Neural-network predictions for real and hypothetical materials (not calculations):

When BeSe (R3m) is calculated with ML-r²SCAN, the polaron binding energy E_pol (electron) is 29 meV.

We ran ML-r²SCAN+rVV10 and r²SCAN on Al4N3As (P-43m) and found that its centre of the most intense infrared absorption band is 604 cm⁻¹.